Estimates for ideal, clean interfaces

Sb (0001)/Mo (111) interface / ML-r2SCAN+rVV10 / interfacial work of separation 2.81 J m⁻²
NdZn (110)/Si<sub>2</sub>N<sub>2</sub>O (110) interface / ML-r2SCAN+rVV10 (remark: this method failed a lab check: work of separation) / interfacial work of separation 2.25 J m⁻²